Estimated by a model fitted to DFT

| Crystal | Space group | Case | Method | Remark | Result |
|---|---|---|---|---|---|
| polar orthorhombic HfO2 | - | V_Hf defect as a nearest neighbour of the Li interstitial | ML-HSE06 | shallow levels aren't counted | thermodynamic charge transition level (-1/-3) from the valence band 1.71 eV |
| CaF2 | Fm-3m | Zr on Ca's site next to interstitial Mn | ML-predicted HSE06 | - | binding energy (attraction positive) for Zr_Ca(+2) + Mn_i(+2) → Zr_Ca–Mn_i(+4) -1.15 eV |
| SiC | F-43m | I_i(+1), 3C | ML-HSE06 | - | migration energy 1.81 eV |
| h-BN | P63/mmc | iodine substituting for nitrogen next to an extra, interstitial chromium atom | surrogate HSE06 | - | reaction energy gain for I_N(+2) + Cr_i(+1) → I_N–Cr_i(+3) -1.39 eV |
| germanium | - | Bi on Ge's site next to La on Ge's site | estimated HSE06 | shallow levels aren't counted | +2/0 level relative to the VBM 0.05 eV |
| θ-Al2O3 | C2/m | Si on the Al sublattice in the first coordination shell of substitutional Be on the Al site | surrogate HSE06 | shallow levels aren't counted | ε(+1/0) referenced to the valence band edge 0.54 eV |
| Hf0.5Zr0.5O2 in hafnia's polar orthorhombic form, with Hf and Zr in alternate (001) planes | - | P on O's site next to Sr on Hf's site | ML-estimated HSE06 | - | complex binding energy, P_O(-1) + Sr_Hf(-2) → P_O–Sr_Hf(-3) -0.37 eV |
| zinc-blende GaSb | - | nearest-neighbor pair of a vacancy on the antimony site and zirconium on the gallium site | estimated HSE06 | - | pair binding energy at total charge 0 0.86 eV |
| monoclinic Ga2O3 | - | N on O's site next to interstitial K | surrogate HSE06 | - | energy released by the reaction N_O(+1) + K_i(+1) → N_O–K_i(+2) -0.21 eV |
| wurtzite BeO | P63mc | interstitial Co next to an extra Cu atom between lattice sites | estimated HSE06 | shallow levels aren't counted | +4/+3 level, VBM-referenced 2.03 eV |
| wurtzite ZnO | - | complex of Sn in place of one Zn atom and Y on the Zn site | surrogate HSE06 | shallow levels aren't counted | E(+2/+1) − E_VBM 2.08 eV |
| cuprite Cu2O | - | S_O-H_i complex | ML-estimated HSE06 | - | neutral complex dissociation energy -0.06 eV |
| zinc-blende InP | - | Cr_i interstitial next to a K atom at an interstitial site | surrogate HSE06 | - | neutral complex dissociation energy 0.22 eV |
| 2H-WS2 | - | Si_W-Ti_W complex | estimated HSE06 | - | charge-conserving binding energy for Si_W(-1) + Ti_W(-2) → Si_W–Ti_W(-3) -0.82 eV |
| zinc-blende GaAs | F-43m | Si in place of one Ga atom beside Ge in place of one Ga atom | surrogate HSE06 | - | binding energy (positive if they attract) (Fermi level at mid-gap) -0.29 eV |
| silicon | - | Ag_Si-N_Si complex | ML-predicted HSE06 | - | binding energy in the neutral charge state 1.88 eV |
| InGaZnO4 | - | mobile interstitial W, q = +3, ordered crystalline | ML-estimated r2SCAN | - | rate-limiting migration barrier 1.21 eV |
| β-Si3N4 | - | Ca_Si-Sn_Si complex | ML-estimated HSE06 | shallow levels aren't counted | transition level above valence band (-1/-2) 1.96 eV |
| hcp Ti | - | substitutional Bi on the Ti sublattice diffusing with a Ti vacancy | ML-estimated r2SCAN | - | rate-limiting migration barrier 0.75 eV |
| bixbyite Sc2O3 | - | -1 state of F interstitial | ML-estimated r2SCAN | - | migration barrier 1.68 eV |
| wurtzite AlN | - | As replacing a N atom paired with Se substituting for N | ML-estimated HSE06 | - | binding energy (positive if they attract) (between neutral defects) 0.18 eV |
| ZnTe | F-43m | -1 state of La substituting Zn and migrating via a Zn vacancy, zinc-blende | estimated HSE06 | - | long-range migration barrier 1.7 eV |
| GeO2 | - | P interstitial, q = +3, α-quartz | surrogate HSE06 | - | migration enthalpy 1.45 eV |
| C | Fd-3m | Ni interstitial carrying total charge +1, diamond-cubic | estimated HSE06 | - | migration barrier 0.46 eV |
| TiO2 | - | Sb atom at an interstitial site [+3], anatase | ML-estimated r2SCAN | - | migration barrier 1.49 eV |
| bixbyite Y2O3 | - | C_O-In_Y complex | ML-estimated HSE06 | - | neutral complex dissociation energy 0.93 eV |
| MgO | Fm-3m | nearest-neighbor pair of indium at a magnesium site and an aluminum atom occupying a magnesium site | surrogate HSE06 | shallow levels aren't counted | location of ε(+1/0) above the valence band edge 6.17 eV |
| wurtzite GaN | P63mc | As at a N site next to N in place of one Ga atom | ML-estimated HSE06 | shallow levels aren't counted | transition level below conduction band (0/-1) 0.63 eV |
| monoclinic ZrO2 | - | Lu_i(+3) | ML-predicted HSE06 | - | migration energy 2.13 eV |
| hexagonal La2O3 | P-3m1 | Al atom occupying a La site paired with interstitial Ni | ML-estimated HSE06 | - | complex binding energy for total charge -1 0.71 eV |
| 2H-WSe2 | P63/mmc | C occupying one Se site paired with the P_Se substitutional defect at nearest-neighbour distance | ML-HSE06 | - | fixed-charge binding energy for C_Se(0) + P_Se(-1) → C_Se–P_Se(-1) 0.38 eV |
| hafnon, HfSiO4 | - | C_Hf-Cl_O complex | ML-HSE06 | shallow levels aren't counted | E(-1/-3) − E_VBM 5.46 eV |